Learned estimates of DFT results (not calculations)

[ML-r2SCAN on a learned potential's paths] orthorhombic V3Zn (space group No. 47), vacancy-mediated vanadium self-diffusion, path: the easiest: migration barrier = 0.60 eV
[ML-r2SCAN] non-crystalline Ti49Al28B23 (remark: a learned potential made the glass; the modulus is about 15% above a fully relaxed glass's): Young's modulus = 152 GPa
[ML-PBEsol] orthorhombic CrMn2B4(010) slab (space group No. 71): work function = 4.53 eV
[ML-r2SCAN+rVV10] orthorhombic Th2TiN4 (space group No. 63): bulk modulus = 193 GPa